Learned estimates of DFT results for possibly hypothetical materials (not simulated directly).

When Cr(110) on YOF(0001) (rhombohedral oxyfluoride structure) is calculated with ML-r²SCAN+rVV10 (remark: this method failed a lab check), the ideal work of separation is 0.63 J/m2.

We ran ML-r²SCAN+rVV10 on Os(0001) on SiO2(0001) (quartz structure) (remark: this method failed a lab check) and found that its ideal work of separation is 0.34 J/m2.

We ran ML-r²SCAN+rVV10 on Re(0001) in contact with Co2Si-structured Ni2Si(100) (remark: this method failed a lab check) and found that its ideal work of separation is 4.38 J/m2.

When Na(110) in contact with rock salt-structured NbC(110) is calculated with ML-r²SCAN+rVV10 (remark: this method failed a lab check), the ideal work of separation is 1.69 J/m2.

When K(110) in contact with fluorite-structured BaF2(110) is calculated with ML-r²SCAN+rVV10 (remark: this method failed a lab check), the ideal work of separation is 0.29 J/m2.

We ran ML-r²SCAN+rVV10 on Bi(0001) in contact with B-type pentoxide-structured Ta2O5(110) (remark: this method failed a lab check) and found that its ideal work of separation is 0.43 J/m2.

We ran ML-r²SCAN+rVV10 on Nb(110) on MgF2(100) (rutile structure) (remark: this method failed a lab check) and found that its ideal work of separation is 0.68 J/m2.

When Al3Sc(111) in contact with B-type pentoxide-structured Nb2O5(100) is calculated with ML-r²SCAN+rVV10 (remark: this method failed a lab check), the ideal work of separation is 1.69 J/m2.

We ran ML-r²SCAN+rVV10 on Fe(110) on VB(111) (CrB structure) (remark: this method failed a lab check) and found that its ideal work of separation is 4.97 J/m2.

When Pb(111) in contact with rock salt-structured TiN(001) is calculated with ML-r²SCAN+rVV10 (remark: this method failed a lab check), the ideal work of separation is 0.90 J/m2.

When Mo(110) in contact with calcium hexaboride-structured LaB6(111) is calculated with ML-r²SCAN+rVV10 (remark: this method failed a lab check), the ideal work of separation is 3.20 J/m2.

When Co(0001) in contact with ζ-Fe2N-structured Mo2C(111) is calculated with ML-r²SCAN+rVV10 (remark: this method failed a lab check), the ideal work of separation is 3.70 J/m2.

When Ni(111) in contact with anti-CdI2-structured Ta2C(01−12) is calculated with ML-r²SCAN+rVV10 (remark: this method failed a lab check), the ideal work of separation is 4.17 J/m2.

We ran ML-r²SCAN+rVV10 on K(110) in contact with Mn5Si3-structured Ti5Si3(10−10) (remark: this method failed a lab check) and found that its ideal work of separation is 0.99 J/m2.

When Sn(100) in contact with ζ-Fe2N-structured Mo2C(101) is calculated with ML-r²SCAN+rVV10 (remark: this method failed a lab check), the ideal work of separation is 2.52 J/m2.

When TiAl(101) in contact with rock salt-structured ZrN(110) is calculated with ML-r²SCAN+rVV10 (remark: this method failed a lab check), the ideal work of separation is 3.36 J/m2.

When Cd(0001) in contact with CrB-structured NbB(010) is calculated with ML-r²SCAN+rVV10 (remark: this method failed a lab check), the ideal work of separation is 2.73 J/m2.

When Ru(0001) in contact with anti-rutile-structured Ti2N(111) is calculated with ML-r²SCAN+rVV10 (remark: this method failed a lab check), the ideal work of separation is 4.12 J/m2.

We ran ML-r²SCAN+rVV10 on Ba(110) in contact with Re-ended rhenium diboride-structured ReB2(0001) (remark: this method failed a lab check) and found that its ideal work of separation is 1.93 J/m2.

When Al3Sc(111) in contact with TiSi2(111) (C54 type) is calculated with ML-r²SCAN+rVV10 (remark: this method failed a lab check), the ideal work of separation is 2.13 J/m2.

When CuZn(110) on TiAl-ended Ti3AlN(001) (antiperovskite structure) is calculated with ML-r²SCAN+rVV10 (remark: this method failed a lab check), the ideal work of separation is 2.87 J/m2.

When Pd(111) on PdSi(111) (MnP structure) is calculated with ML-r²SCAN+rVV10 (remark: this method failed a lab check), the ideal work of separation is 3.79 J/m2.

We ran ML-r²SCAN+rVV10 on Cu(111) in contact with lithium metasilicate-structured Li2SiO3(100) (remark: this method failed a lab check) and found that its ideal work of separation is 0.50 J/m2.

When Ag(001) in contact with Ga2O3(11−20) (corundum type) is calculated with ML-r²SCAN+rVV10 (remark: this method failed a lab check), the ideal work of separation is 0.93 J/m2.